Surrogate-model predictions

ML-estimated r2SCAN+rVV10 gives body-centered cubic V(100) on top of rhombohedral CuFeO2(01-12) (remark: this method failed a lab check: work of separation) a work of separation of 3.1 J/m².
ML-estimated r2SCAN+rVV10 predicts that Pnma BiF3(101) on P63/mmc Li3P(0001) has a work of separation of 1.4 J/m².
ML-estimated r2SCAN+rVV10 predicts that tetragonal PdHg(111) on top of β-ThCl4(101) (remark: this method failed a lab check: work of separation) has a work of separation of 0.5 J/m².
ML-estimated r2SCAN+rVV10 gives A15 W(100) on top of hexagonal ScB2(11-20) a work of separation of 4.8 J/m².
ML-estimated r2SCAN+rVV10 gives cubic CdS(110) on top of rhombohedral BaNiF6(11-20) a work of separation of 0.4 J/m².
ML-estimated r2SCAN+rVV10 predicts that orthorhombic TiSi(210) on top of hexagonal YGa2(11-20) has a work of separation of 2.2 J/m².
ML-estimated r2SCAN+rVV10 gives Im-3m Mo(110) on Ibam V6Si5(011) a work of separation of 4.4 J/m².
ML-estimated r2SCAN+rVV10 predicts that cubic AgCl(100) on top of trigonal BaSb2O6(10-12) has a work of separation of 0.7 J/m².